Task: estimate the ML-r2SCAN meta-GGA result for a-Mo₇Fe₃ (remark: a learned potential made the glass).
Answer: ρ 9.49 g cm⁻³

Task: estimate the ML-r2SCAN+rVV10 result for a-Hf₃₃.₁Y₂.₉O₅₁.₂N₁₂.₈ (remark: a learned potential made the glass).
Answer: ρ 9.42 g cm⁻³